# Learned estimates of DFT results for possibly hypothetical materials

[ML-r2SCAN+rVV10] Na2YbNpBr8 in P2/m: hole effective mass = 8 mₑ
[ML-r²SCAN] TlPdF3 in Pm-3m: hole effective mass = 1.1 mₑ
[ML-r²SCAN] Sr2MgMoO6 in C2/m: hole effective mass = 2.2 mₑ
[ML-r2SCAN, averaged at 300 K, over all directions] SrPb3O4 in P-62c: average hole effective mass = 1.5 mₑ
[ML-r²SCAN] C38H38O2 in P-1: hole effective mass = 9 mₑ
[ML-r2SCAN+rVV10] C7H7ClN4 in P2_1/c: hole effective mass = 6 mₑ
[ML-r²SCAN] AgScSeS in P3m1: hole effective mass = 0.7 mₑ
[ML-r2SCAN+U] La8Mo7O24 in P-1: hole effective mass = 5 mₑ
[ML-r²SCAN] Ag2BeSnSe4 in I-42m: hole effective mass = 0.6 mₑ
[ML-r²SCAN] Tm3Y13O24 in Immm: hole effective mass = 4 mₑ
[ML-r2SCAN+U] Ac3Co3Ni2Hg3O14 in P-6m2: hole effective mass = 4 mₑ
[ML-r²SCAN] La3P3Se8S4 in I-4: hole effective mass = 1.5 mₑ